# ML estimates for materials that may not exist

[ML-DFT-r2SCAN] Lu6Hf4O17 (space group P2/c): total infrared intensity = 23534 km/mol
[ML-r2SCAN+U and HSE06] SnCrF5 (space group P212121): total infrared intensity = 2761 km/mol
[ML-DFT-r2SCAN] Ba2Bi2S5 (space group Pnma): total infrared intensity = 5194 km/mol
[ML-r2SCAN and HSE06] cesium tungstate (space group C2/m): total infrared intensity = 2206 km/mol
[ML-DFT-r2SCAN] LiHoW2O8 (space group P2/c): total infrared intensity = 10750 km/mol
[ML-r2SCAN+U and HSE06] MnTb2NiO5 (space group Immm): total infrared intensity = 6550 km/mol
[ML-r2SCAN+U and HSE06] SnNiF5 (space group P212121): total infrared intensity = 1868 km/mol
[ML-DFT-r2SCAN] SrCaCdAsP (space group Cmc21): total infrared intensity = 1943 km/mol
[ML-DFT-r2SCAN] SrCa3O4 (space group R-3m): total infrared intensity = 5312 km/mol
[ML-r2SCAN+rVV10 and r2SCAN] C9H18CoN3OS2 (space group P-1): total infrared intensity = 6786 km/mol
[ML-r2SCAN+rVV10 and r2SCAN] RbZrS6 (space group Pca21): total infrared intensity = 1160 km/mol
[ML-r2SCAN and HSE06] Sr2CuGe2O7 (space group C2/c): total infrared intensity = 6030 km/mol
[ML-r2SCAN+U and HSE06] BiCoO3 (space group P1): total infrared intensity = 4992 km/mol
[ML-r2SCAN+rVV10 and r2SCAN] Tl5Se2Cl (space group I4/mcm): total infrared intensity = 1954 km/mol
[ML-DFT-r2SCAN] Ca2ScAsO6 (space group R3m): total infrared intensity = 9429 km/mol
[ML-r2SCAN+rVV10 and r2SCAN] BaAg2Se2 (space group C2/m): total infrared intensity = 728 km/mol